Machine-learning estimates, not calculations

ML-predicted r²SCAN+rVV10 predicts that B-type pentoxide-type Ta2O5(111) with a La(111) overlayer (remark: this method failed a lab check: a work of adhesion's change between two substrates) has a separation work of 2.04 J/m².
ML-predicted r²SCAN+rVV10 gives TiSb2(110)/SrCu2O2(100) (remark: this method failed a lab check: work of separation) an ideal work of separation (W_sep) of 1.1 J/m².
ML-predicted r²SCAN+rVV10 predicts that CuZn(110) on PbWO4(101) (scheelite structure) (remark: this method failed a lab check: a work of adhesion's change between two substrates) has a separation work of 0.54 J/m².
ML-predicted r²SCAN+rVV10 predicts that SrHg(110)/CuRhO2(10-14) (remark: this method failed a lab check: work of separation) has an ideal work of separation (W_sep) of 3.13 J/m².
ML-predicted r²SCAN+rVV10 gives MgAg(110)/NbTe2(20-1) an ideal work of separation (W_sep) of 1.05 J/m².
ML-predicted r²SCAN+rVV10 predicts that Ca-terminated orthorhombic perovskite-type CaTiO3(010) with a Mg(0001) overlayer (remark: this method failed a lab check: a work of adhesion's change between two substrates) has a separation work of 0.74 J/m².
ML-predicted r²SCAN+rVV10 predicts that Ga(111)/Te(10-10) (remark: this method failed a lab check: work of separation) has an ideal work of separation (W_sep) of 0.78 J/m².
ML-predicted r²SCAN+rVV10 gives Pd(001) on RuB2(110) (ruthenium diboride structure) (remark: this method has passed no lab check, and failed one on pairs that react) a separation work of 4.33 J/m².
ML-predicted r²SCAN+rVV10 predicts that CuSe2(010)/Nb5Ge3(101) has an ideal work of separation (W_sep) of 3.28 J/m².
ML-predicted r²SCAN+rVV10 gives InAs(110)/hexagonal GaN(0001)A an ideal work of separation (W_sep) of 1.31 J/m².
ML-predicted r²SCAN+rVV10 predicts that As2Se3(010)/TmNiSb(110) has an ideal work of separation (W_sep) of 1.26 J/m².
ML-predicted r²SCAN+rVV10 predicts that CaTiO3(010)/hexagonal MoS2(0001) has an ideal work of separation (W_sep) of 0.52 J/m².